Task: estimate the ML-r2SCAN+rVV10 result for the Ag2 Cd1 Ge1 S1 Se3(221) surface (Cm).
Answer: surface energy σ 0.49 J/m²